| crystal | symmetry | system | method | remark | result |
|---|---|---|---|---|---|
| CeEr3 | P63/mmc | - | ML-DFT-r2SCAN | - | G-modulus 26.0 GPa |
| Bi2O3-doped ZrO2 glass (11.7 mol% Bi2O3) | - | - | ML-r²SCAN with HSE06's shift | a learned potential made the glass; this method failed a lab check | estimated optical band gap Eg from the Tauc plot 4.17 eV |
| V3Ru | Pm-3n | Ru–V antisite pair, charge: 0 | ML-DFT-r2SCAN | - | antisite pair formation energy (nearby sites) 0.99 eV |
| P63/m Si3N4(10-10) on P-3m1 Tm2O2S(0001) | - | - | ML-r²SCAN+rVV10 with HSE06 band edges | 4f levels left out | hole barrier from the film into the substrate 0.32 eV |